Compound, Method, Remark, Ideal work of separation [J/m^2]
film of β-WP₂(010) on hexagonal AlN(11-20), ML-r²SCAN+rVV10, this method failed a lab check, 1.3
film of tetragonal TmOI(001) on δ-Ni₂Si(001), ML-r²SCAN+rVV10, this method failed a lab check, 0.4
film of hexagonal AlB₂(10-11) on hexagonal ZnO(10-10), ML-r²SCAN+rVV10, this method failed a lab check, 1.8
Fm-3m Al(100) on Fm-3m SrTe(100), ML-r²SCAN+rVV10, this method failed a lab check, 0.6
film of tetragonal Mo₅Si₃(110) on tetragonal Zn₃P₂(100), ML-r²SCAN+rVV10, this method failed a lab check, 2.7
film of cubic Ca(100) on CsCl-type TlCl(100), ML-r²SCAN+rVV10, this method failed a lab check, 1.2
film of hexagonal CdS(10-10) on rhombohedral InF₃(01-12), ML-r²SCAN+rVV10, this method failed a lab check, 0.8
film of cubic K₂SnCl₆(110) on monoclinic As₂Se₃(010), ML-r²SCAN+rVV10, this method failed a lab check, 0.2
film of tetragonal Pb₂ZrTiO₆(110) [perovskite (100)] on tetragonal Ba₂Nb₅O₉(001), ML-r²SCAN+rVV10, this method failed a lab check, 2.8
Pnma YScO3(100) on Ia-3 Y2O3(110), ML-r²SCAN+rVV10, this method failed a lab check, 1.7
"film of tetragonal CuInS₂(101) on kesterite Cu₂ZnSnS₄(100), lattice match 2", ML-r²SCAN+rVV10, this method failed a lab check, 1.1
film of bcc V(110) on trigonal La₂O₃(01-11), ML-r²SCAN+rVV10, this method failed a lab check, 1.9
"Fm-3m NbN(100) on Fm-3m Co2MnSi(111), fit 2", ML-r²SCAN+rVV10, this method failed a lab check, 3.6
"film of tetragonal NbPd₃(001) on cubic Si(110), lattice match 4", ML-r²SCAN+rVV10, this method failed a lab check, 3.9
"film of hexagonal WSe₂(0001) on rock-salt NaI(100), lattice match 3", ML-r²SCAN+rVV10, this method failed a lab check, 0.2
film of tetragonal HfH₂(112) on orthorhombic CoAsS(010), ML-r²SCAN+rVV10, this method failed a lab check, 2.1
"film of SnSe(010) [Cmcm] on cubic InP(111)A, lattice match 2", ML-r²SCAN+rVV10, this method failed a lab check, 0.6
film of orthorhombic Ag₂SiO₃(011) on orthorhombic CuTe(001), ML-r²SCAN+rVV10, this method failed a lab check, 0.6
film of hexagonal TiB₂(0001) on orthorhombic Pd₃Te₂(021), ML-r²SCAN+rVV10, this method failed a lab check, 3.8
Pnma SrHfO3(001) on I-42d SiO2(001), ML-r²SCAN+rVV10, this method failed a lab check, 2.9
film of cubic BaSe(100) on rhombohedral InSe(0001), ML-r²SCAN+rVV10, this method failed a lab check, 0.3
film of rock-salt KF(100) on tetragonal MgF₂(110), ML-r²SCAN+rVV10, this method failed a lab check, 0.5
"film of cubic LaMg(100) on rock-salt PbPo(110), lattice match 2", ML-r²SCAN+rVV10, this method failed a lab check, 1.9
film of bcc Cr(110) on cubic CoSi(110), ML-r²SCAN+rVV10, this method failed a lab check, 4.3